These calculated values have been blurred a little, so none is exact.

We report the approximate HSE06 metastable transition level below conduction band (+1/0) for an interstitial N atom next to Ti on the Hf site in monoclinic HfO₂ (P2₁/c) (remark: Ti_Hf–N_i can rearrange into a lower defect) as about 3.09 eV.
This section concerns an O vacancy next to Sr on the Hf site in monoclinic ordered Hf₀.₅Zr₀.₅O₂ (Pc, an ordered alloy), whose metastable transition level below conduction band (+1/0) in approximate HSE06 is about 5.30 eV.
Result for an In vacancy next to Al on the Zn site in monoclinic InGaZnO₄ (P2/m, an ordered alloy) (remark: Al_Zn–v_In(0) can rearrange into a lower defect; Al_Zn–v_In can rearrange into a lower defect), approximate HSE06 level, metastable transition level below conduction band (0/-1): about 2.13 eV.
In the case of C on N's site next to Ge on Al's site in wurtzite AlN (P63mc), the metastable transition level below conduction band (-1/-2) from approximate HSE06 is about 0.36 eV.
When F on O's site next to Mg on Hf's site in monoclinic HfO2 (P21/c) is treated with approximate HSE06, the metastable transition level below conduction band (0/-1) is 4.4 eV.
Property: metastable transition level below conduction band (+5/+4); system: an interstitial H atom next to N on the O site in anatase (TiO₂); approximate HSE06 value: 1.3 eV.
Within approximate HSE06, the metastable transition level below conduction band (+1/0) for Si on Y's site next to interstitial H in cubic Y2O3 (Ia-3) comes to about 2.8 eV.
[approximate HSE06] The metastable transition level below conduction band (+4/+3) for an interstitial N atom next to an interstitial N atom in monoclinic HfO₂ is about 4.09 eV.
Note that the approximate HSE06 metastable transition level below conduction band (+2/+1) for B on Si's site next to Mg on Si's site in alpha-quartz SiO2 (P3221) (remark: the host may rearrange around B_Si–Mg_Si(+2)) is about 7.65 eV.
Method: approximate HSE06; property: metastable transition level below conduction band (0/-1); structure: Si on the Sc site next to Mg on the Sc site in C-type Sc₂O₃; value: about 0.3 eV.
At the approximate HSE06 level, the metastable transition level below conduction band (+7/+6) for N on the O site in ferroelectric orthorhombic HfO₂ (remark: the host may rearrange around N_O(+7); N_O(+7) may not be converged) is 4.89 eV.
In this work, the metastable transition level below conduction band (-1/-2) for N on the O site next to N on the O site in α-quartz GeO₂ at the approximate HSE06 level is 1.5 eV.
The metastable transition level below conduction band (-2/-3) obtained with approximate HSE06 for an O vacancy next to P on the Si site in tetragonal ZrSiO₄ (I4₁/amd) is about 1.11 eV.
If you need the metastable transition level below conduction band (+1/0) for an interstitial H atom in θ-Al₂O₃ (C2/m), approximate HSE06 gives 1.12 eV.
